Rough figures, taken from calculations and perturbed at random

monoclinic HfO2 (P21/c), Ca on Hf's site next to Si on Hf's site
functional: approximate hybrid DFT (HSE06)
remark: the host may rearrange around Ca_Hf–Si_Hf(0)
trap level E$_t$ − E$_v$ (-2/0): 1.11 eV